# Properties predicted by machine learning for real and hypothetical materials

Q: What does ML-r²SCAN+rVV10 give for amorphous 24.2In2O3-44.7SiO2-31.1SnO2 (mol%) (remark: a learned potential made the glass)?
A: The gravimetric density is 5.15 g/cm3.